P63mc ZnO(11-20) on P42/mbc SeO2(100) | ML-r2SCAN+rVV10 (remark: this method failed a lab check) | work of separation: 0.37 J m-2
R3m BaTiO3(11-20) on F-43m VFeSb(110) | ML-r2SCAN+rVV10 (remark: this method failed a lab check) | work of separation: 1.99 J m-2
Pm-3m YMg(110) on R-3m RbNdO2(0001) | ML-r2SCAN+rVV10 (remark: this method failed a lab check) | work of separation: 0.21 J m-2
I41/amd Sn(110) on Fm-3m Co2FeSi(111) | ML-r2SCAN+rVV10 (remark: this method failed a lab check) | work of separation: 3.16 J m-2
orthorhombic Mo$_{2}$C(010) on top of orthorhombic CsS(011) | ML-r2SCAN+rVV10 (remark: this method failed a lab check) | work of separation: 1.48 J m-2
β-Mo$_{2}$N(001) on top of γ′-Cu$_{3}$Al(100) | ML-r2SCAN+rVV10 (remark: this method failed a lab check) | work of separation: 2.97 J m-2
cubic YSb(100) on top of tetragonal MgF$_{2}$(100) | ML-r2SCAN+rVV10 (remark: this method failed a lab check) | work of separation: 0.58 J m-2
tetragonal SrTiN$_{2}$(001) on top of cubic InAs(100) | ML-r2SCAN+rVV10 (remark: this method failed a lab check) | work of separation: 0.94 J m-2
orthorhombic SrSn(111) on top of tetragonal Si$_{3}$Ge(112) [diamond structure (110)] | ML-r2SCAN+rVV10 (remark: this method failed a lab check) | work of separation: 1.59 J m-2
α-Bi$_{2}$Ti$_{4}$O$_{11}$(201) on top of TiO$_{2}$(101) (P4$_{2}$/mnm) | ML-r2SCAN+rVV10 (remark: this method failed a lab check) | work of separation: 1.19 J m-2
hexagonal WSe$_{2}$(0001) on top of tetragonal CuGaSe$_{2}$(101), coincidence cell 2 | ML-r2SCAN+rVV10 (remark: this method failed a lab check) | work of separation: 0.23 J m-2
I4/mmm HfH2(101) on P63/mmc BN(0001) | ML-r2SCAN+rVV10 (remark: this method failed a lab check) | work of separation: 0.36 J m-2